Task: estimate the ML-r2SCAN+rVV10 result for a-Ta2O5–Lu2O3–WO3 (55.5 mol% Ta2O5, 26.4 mol% Lu2O3, 18.2 mol% WO3) (remark: a learned potential made the glass).
Answer: mass density (ρ) 7.84 g cm⁻³

Task: estimate the ML-r²SCAN result for Al7Co3Sn2 [P-3m1, no. 164].
Answer: shear modulus of elasticity 53 GPa

Q: What does ML-r²SCAN give for NiBi3Ag2 [P-3m1]?
A: The free-carrier plasma frequency is 5.81 eV.

Task: estimate the ML-r2SCAN with HSE06 band edges result for nitrogen replacing oxygen in Lu6Ge4O17 [P2/c, no. 13] (Δμ at the growth limit of lowest defect ΔHf) (remark: further charges may be stable).
Answer: defect formation enthalpy with the Fermi energy at midgap 2.69 eV

Task: estimate the ML-r2SCAN with HSE06 band edges result for TiNi3/InP(100) (remark: this method failed a lab check).
Answer: φBn 0.37 eV

Task: estimate the ML-r2SCAN+rVV10 with HSE06 band edges result for the tetragonal Ta2B(101)/tetragonal AgAlS2(101) contact (remark: this method failed a lab check).
Answer: φBn 1.17 eV

Task: estimate the ML-r²SCAN result for the (001) surface of LiCrO2 [P21/m].
Answer: ionization potential 2.39 eV

Task: estimate the ML-r2SCAN+rVV10 result for the (001) surface of CaP2O6 [C222].
Answer: ionization potential 7.24 eV

Task: estimate the ML-r²SCAN result for Al3Ga on amorphous Al2O3 (remark: a learned potential made the glass).
Answer: unrelaxed W_sep 1.58 J/m2

Task: estimate the ML-r2SCAN+rVV10 result for a-Li2O–SiO2 (37.9 mol% Li2O, 62.1 mol% SiO2) (remark: a learned potential made the glass).
Answer: formation energy per atom -2.77 eV atom⁻¹

Task: estimate the ML-r2SCAN+rVV10 result for CsTl4Br5 [Immm, no. 71].
Answer: effective hole mass 0.71 m₀

Q: What does ML-r²SCAN give for a (100)-oriented surface of PdPtCu4 [P4/mmm, no. 123]?
A: The surface energy γ is 1.81 J/m2.

Task: estimate the ML-r2SCAN with HSE06 band edges result for Li on Be's site in BeB2C2 [P-3m1] (remark: further charges may be stable).
Answer: charge-state transition level (0/−) referenced to the VBM 0.07 eV

Task: estimate the ML-r²SCAN result for lithium tetrafluoroborate (LiBF4) [P3121, no. 152].
Answer: ΔEf -3.18 eV atom⁻¹

Q: What does ML-r2SCAN+rVV10 with HSE06 band edges give for orthorhombic SrZnO2(100) deposited on cubic ErNiSb(110) (remark: 4f levels left out)?
A: The hole barrier from SrZnO2 into ErNiSb is -2.74 eV.

Q: What does ML-r2SCAN+rVV10 give for amorphous Sn61Ta24Mg15 oxide (remark: a learned potential made the glass)?
A: The elastic modulus (E) is 120 GPa.

Q: What does ML-r²SCAN give for a (10-12)-oriented surface of RbTlSnF6 [P-31c, no. 163] (from the bulk band edges)?
A: The ionization potential is 7.50 eV.

Q: What does ML-r2SCAN+rVV10 give for a-Ga2O3–MgO–Ta2O5 (33.8 mol% Ga2O3, 46.2 mol% MgO, 20 mol% Ta2O5) (remark: a learned potential made the glass)?
A: The formation energy per atom is -2.59 eV atom⁻¹.

Task: estimate the ML-r²SCAN result for a neutral O vacancy in Na3InV2O8 [Pmn21] (O-rich).
Answer: formation energy E_f 4.48 eV

Q: What does ML-r2SCAN and r2SCAN+rVV10 give for SbAsO2F6 [P1]?
A: The total (electronic + ionic) dielectric constant is 4.80.

Task: estimate the ML-HSE result for Cs3CuAs4 [P-4m2].
Answer: ΔEf -0.40 eV atom⁻¹

Q: What does ML-r2SCAN+rVV10 with HSE06 band edges give for orthorhombic LaYO3(100) deposited on cubic Lu2O3(110)?
A: The hole barrier from LaYO3 into Lu2O3 is -0.15 eV.

Task: estimate the ML-r²SCAN result for MgB6Bi [P-4m2, no. 115].
Answer: free-carrier plasma frequency 4.26 eV

Task: estimate the ML-r²SCAN result for In3Ni2 [I4/mmm, no. 139].
Answer: electron-phonon resistivity at 300 K 8.7 uOhm cm